Formula  Symmetry  Case  Method  Remark  Result
Al5Ga2Si3W5  R-3m  -  ML-r2SCAN+rVV10  -  K0 183 GPa
Na0.5Ag0.5SbO3/Ba0.5Sr0.5Zr0.25Hf0.75O3 on PbZr0.25Sn0.75O3(001)  -  -  an ML model of a dielectric-dependent hybrid with spin–orbit coupling  this method failed a lab check  valence band offset of the first layer with respect to the second layer 0.9 eV
NaNbO3/La0.5Y0.5ScO3 heterojunction on CaZr0.75Ti0.25O3(001)  -  -  an ML model of a dielectric-dependent hybrid with spin–orbit coupling  this method failed a lab check  valence band offset of the first layer with respect to the second layer 0.1 eV
Cs2NaAlCl6  Fm-3m  -  ML-r2SCAN+rVV10  -  estimated E_gap 5.0 eV
melt-quenched amorphous As0.07Te0.68S0.25  -  -  ML-r2SCAN+rVV10  a learned potential made the glass  mass density 5.0 g/cm³
YNi on AlGaN2(10-10)  -  -  ML-DFT-r2SCAN  -  energy per unit interface area -0.4 J m-2
Cd2Sb10H35C3N15O15  P-1  -  ML-DFT-HSE06  -  ε_inf 3.5
Ti7V7Si6  P-4m2  -  ML-DFT-r2SCAN  -  room-temperature resistivity 124 μΩ-cm
BaPd11  I41/amd  (001) surface  ML-DFT-r2SCAN  -  E_vac − EF 3.9 eV
HfN(100)/LaNbO4(22-1)  -  -  ML-r2SCAN+rVV10 with HSE06 band edges  this method failed a lab check  n-type Schottky barrier height 0.6 eV
CdGa4P4Te  Fd-3m  -  ML-DFT-HSE06  -  ε_inf 10
Zr4TlC2S  P-6m2  -  ML-DFT-r2SCAN  -  G 97 GPa